- TlTiVO5 (Pna21, No. 33), O self-interstitial, in the growth environment that most promotes this defect: ML-r2SCAN with HSE06 band edges (remark: further charges may be stable) defect formation enthalpy with the Fermi energy at midgap 1.9 eV